Estimated by a model fitted to DFT

According to ML-r2SCAN+rVV10, the NiSi2(111) (Fm-3m)/CdF2(111) (Fm-3m) interface (remark: this method failed a lab check: work of separation) has a work of separation of 0.77 J/m².
At the ML-r2SCAN+rVV10 level, Cmcm NiB(111) on P4/nmm AgLaOS(102) (remark: this method failed a lab check: work of separation) shows a work of separation of 1.44 J/m².
According to ML-r2SCAN+rVV10, the ZrTe3(001) (P2_1/m)/V3B2(201) (P4/mbm) interface has a work of separation of 1.97 J/m².
At the ML-r2SCAN+rVV10 level, I4/mmm Gd2BiO2(001) on P4/nmm ZrS(001) shows a work of separation of 1.66 J/m².
At the ML-r2SCAN+rVV10 level, Fm-3m Ac(111) on R-3m PtCoO2(0001) shows a work of separation of 5.16 J/m².
At the ML-r2SCAN+rVV10 level, the TaNi3(001) (Pmmn)/ZrS2(0001) (P-3m1) interface (remark: this method failed a lab check: work of separation) shows a work of separation of 1.52 J/m².
According to ML-r2SCAN+rVV10, the HfSi(001) (Pnma)/4H SiC(11-20) interface (remark: this method failed a lab check: work of separation) has a work of separation of 2.3 J/m².
At the ML-r2SCAN+rVV10 level, I4/mcm Ta2Ni(110) on R3m NiS(10-11) shows a work of separation of 3.93 J/m².
At the ML-r2SCAN+rVV10 level, the Fe(110) (Im-3m)/Ba3SiO5(001) (I4/mcm) interface (remark: this method failed a lab check: work of separation) shows a work of separation of 1.27 J/m².
At the ML-r2SCAN+rVV10 level, the K(100) (Im-3m)/CeO2(110) (Fm-3m) interface (remark: this method failed a lab check: work of separation) shows a work of separation of 0.82 J/m².
At the ML-r2SCAN+rVV10 level, the TiSe(10-10) (P6_3/mmc)/ZnAl2S4(110) (Fd-3m) interface (remark: this method failed a lab check: work of separation) shows a work of separation of 0.91 J/m².
At the ML-r2SCAN+rVV10 level, P63/mmc Nb2GaC(0001) on Cmcm YSi(111) shows a work of separation of 3.21 J/m².
According to ML-r2SCAN+rVV10, the SnS(100) (Pnma)/CaBr2(010) (Pnnm) interface has a work of separation of 0.21 J/m².
At the ML-r2SCAN+rVV10 level, F-43m BeSe(100) on P4/mbm RbAlF4(001) shows a work of separation of 0.16 J/m².
At the ML-r2SCAN+rVV10 level, the Gd3BiO3(100) (C2/m)/Ag2SO4(011) (Fddd) interface shows a work of separation of 1.73 J/m².
According to ML-r2SCAN+rVV10, the LaPt2(110) (Fd-3m)/Nb2GaC(10-10) (P6_3/mmc) interface has a work of separation of 2.31 J/m².
According to ML-r2SCAN+rVV10, the ZrSiSe(001) (P4/nmm)/NbB(001) (Cmcm) interface has a work of separation of 1.39 J/m².
According to ML-r2SCAN+rVV10, C2/m NbTe2(20-1) on P63/mcm Hf5Si3(10-11) has a work of separation of 1.67 J/m².
At the ML-r2SCAN+rVV10 level, the LaPO4(010) (monazite structure)/Sr(001) interface (remark: this method failed a lab check: a work of adhesion's change between two substrates) shows a work of separation of 0.64 J/m².
According to ML-r2SCAN+rVV10, Cmcm SrSn(010) on P63/mmc MnTe(10-12) (remark: this method failed a lab check: work of separation) has a work of separation of 0.77 J/m².
At the ML-r2SCAN+rVV10 level, Fm-3m MgS(100) on P-3m1 Er2O2Se(01-11) shows a work of separation of 1 J/m².
At the ML-r2SCAN+rVV10 level, the Sr3P2O8(0001) (R-3m)/BaMg2Bi2(0001) (P-3m1) interface shows a work of separation of 0.71 J/m².
At the ML-r2SCAN+rVV10 level, the Ru7B3(10-10) (P6_3mc)/TiIr3(100) (Pm-3m) interface shows a work of separation of 5.23 J/m².
According to ML-r2SCAN+rVV10, the TiTe2(0001) (P-3m1)/MoP(10-11) (P-6m2) interface has a work of separation of 1.19 J/m².
According to ML-r2SCAN+rVV10, I4/m Nb5Te4(110) on I4/mcm W5Si3(101) has a work of separation of 1.85 J/m².
According to ML-r2SCAN+rVV10, P63/mcm Sc5Ge3(0001) on P63/mmc Ti2GaN(0001) has a work of separation of 3.6 J/m².
At the ML-r2SCAN+rVV10 level, the Hf5Ge3(10-10) (P6_3/mcm)/ZnSiAs2(110) (I-42d) interface (remark: this method failed a lab check: work of separation) shows a work of separation of 2.56 J/m².
According to ML-r2SCAN+rVV10, the Co2AlSi2(0001) (P-3m1)/Ti6O(0001) (P-31c) interface has a work of separation of 4.43 J/m².
At the ML-r2SCAN+rVV10 level, the Ta3N5(011) (pseudobrookite structure)/Ir(111) interface (remark: this method failed its lab check) shows a work of separation of 1.92 J/m².
According to ML-r2SCAN+rVV10, the Nb2GaC(0001) (P6_3/mmc)/TiRu(111) (Pm-3m) interface has a work of separation of 4.61 J/m².
According to ML-r2SCAN+rVV10, the CdSiAs2(101) (I-42d)/GaAs(110) (F-43m) interface has a work of separation of 0.7 J/m².
According to ML-r2SCAN+rVV10, the YPO4(100) (I4_1/amd)/BeS(111)A (F-43m) interface has a work of separation of 1.19 J/m².